Values estimated by a neural network for possibly hypothetical materials:

a-H$_{17}$La$_{83}$ (ρ = 2.470 g/cm³) by ML-r2SCAN+rVV10 (remark: a learned potential made the glass) -> formation energy E$_f$ 0.0 eV per atom
ScAgS$_2$ [R$\bar{3}$m] by ML-r2SCAN+rVV10 -> m$_e$* 0.8 m0
ZnAlCrS$_4$ [P3m1] by ML-HSE06 -> estimated E$_g$ 2.4 eV
GaN(10$\bar{1}$0) (wurtzite structure)/Pd(001) interface by ML-r2SCAN+rVV10 with HSE06 band edges -> Schottky barrier Φ$_n$ 1.8 eV